At the ML-r2SCAN with HSE06 band edges level, the Ni4B3/O-terminated diamond (100) metal-semiconductor junction (remark: this method failed a lab check) shows an electron barrier height of 2.99 eV.

According to ML-vdW-DF3-opt2, Ba2C20F3 (Pmmm) has a ΔEf of -0.65 eV/atom.

According to ML-r2SCAN meta-GGA, amorphous Ge44Ga9Se47 (remark: a learned potential made the glass) has a DC dielectric constant of 20.2.

At the ML-r2SCAN with HSE06 band edges level, a Se_{F} center in trigonal CeKRbF6 (P-31c, #163) (remark: further charges may be stable) shows a (-/0) CTL above the VBM of 4.24 eV.

At the ML-HSE06 hybrid DFT level, amorphous SiMgOx (Si:Mg = 73:27) (remark: a learned potential made the glass) shows an estimated Eg including tail states of 5.57 eV.

According to ML-r2SCAN+rVV10, amorphous H46Si39N15 at 2.175 g/cm³ (remark: a learned potential made the glass) has a formation energy per atom of -0.16 eV/atom.

According to ML-r2SCAN+U+rVV10, rhombohedral Ni3CaBa2O9 (R-3c, #167) has an estimated band-gap energy of 1.45 eV.

At the ML-r2SCAN meta-GGA level, rhombohedral Ru4HgK3O12(21-31) (R3, #146) shows a γ_surf of 0.63 J/m^2.

According to ML-r2SCAN+rVV10 with HSE06 band edges, CuPd(110) on PbWO4(101) (scheelite structure) has an electron barrier height of 2.25 eV.

At the ML-r2SCAN+rVV10 level, monoclinic Be32H30Cl2N6Pd (C2, #5) shows an electron effective mass of 2.65 m₀.

At the ML-r2SCAN meta-GGA level, monoclinic InLiP2O7 (P21, #4) shows a high-frequency dielectric constant ε∞ of 2.62.

According to ML-r2SCAN+rVV10, rhombohedral Cs2N2Te (R3, #146) has an electron effective mass of 1.59 m₀.

At the ML-r2SCAN+rVV10 with HSE06 band edges level, TiN(001) on Bi2O3(−101) (bismite structure) shows an electron barrier height of 0.72 eV.

According to ML-r2SCAN+rVV10, amorphous C–N–S (40 at.% C, 41 at.% N and 19 at.% S, 1.573 g/cm3) (remark: a learned potential made the glass) has an E of 28.9 GPa.

According to ML-HSE06 with spin–orbit coupling, the In0.3125Al0.3125Ga0.375As0.5Sb0.5/Al0.625Ga0.375As0.5625Sb0.4375 heterojunction grown on InP(001) (remark: this method failed a lab check) has a VBO (In0.3125Al0.3125Ga0.375As0.5Sb0.5 − Al0.625Ga0.375As0.5625Sb0.4375) of 0.28 eV.

At the ML-r2SCAN meta-GGA level, amorphous Mo52Zr48 oxide (remark: a learned potential made the glass) shows a DC dielectric constant of 16.6.

According to ML-QSGW, Ge2Te3 (C2/m) has an estimated band-gap energy of 1.72 eV.

At the ML-r2SCAN+U level, rhombohedral HfMgF6(01-12) (R-3, #148) shows an ionization energy of 10.18 eV.

According to ML-r2SCAN meta-GGA, the (01-18) surface of TlCoF6 (R-3m) has an ionization energy of 9.18 eV.

According to ML-r2SCAN+rVV10, Fr2Rb4Th3Cl12F6 (Imm2) has a shear modulus G of 9.4 GPa.

According to ML-r2SCAN meta-GGA, triclinic Y3Ce4Rb3Cs4S14 (P1, #1) has a compression modulus of 36.6 GPa.

According to ML-HSEsol, orthorhombic AgMg2SbS4 (Fddd, #70) has an estimated band-gap energy of 1.18 eV.

At the ML-r2SCAN meta-GGA level, monoclinic Ga4ZnB2N6 (Cm, #8) shows a compression modulus of 172 GPa.

According to ML-DFT (PBEsol), hexagonal Zr7C2(0001) (P63/mmc, #194) has a γ_surf of 1.76 J/m^2.

According to ML-r2SCAN+rVV10 with HSE06 band edges, zinc oxide (10-10) [P63mc] grown on RbYS2 (10-14) [R-3m], lattice match 2 has a VBO (ZnO − RbYS2) of -0.87 eV.

At the ML-r2SCAN with HSE06 band edges level, a C_{O} center in hexagonal InYO3 (P63cm, #185) (remark: further charges may be stable) shows a (-/0) CTL above the VBM of 2.89 eV.

According to ML-HSE06 with spin–orbit coupling, In0.1875Ga0.8125N/AlN on GaN(10−10) (remark: this method failed a lab check) has a CBO (AlN − In0.1875Ga0.8125N) of 1.62 eV.

At the ML-r2SCAN meta-GGA level, the (211) surface of Sr3Ce2O7 (I4/mmm) (from the bulk band edges) shows an ionization energy of 4.36 eV.

At the ML-r2SCAN+rVV10 level, gallium nitride (11−20) covered by CuAu (101) (remark: this method failed a lab check) shows an ideal work of separation (W_sep) of 1.59 J/m^2.

At the ML-r2SCAN meta-GGA level, tetragonal Rh13PtCu3Nb2 (P-4, #81) shows a shear modulus G of 119 GPa.

At the ML-r2SCAN meta-GGA level, monoclinic Ir5RuB4(401) (C2/m, #12) shows a WF of 5.24 eV.

According to ML-r2SCAN meta-GGA, hexagonal Pd3In2ZnTh2 (P63/mmc, #194) has a room-temperature resistivity of 41.1 micro-ohm cm.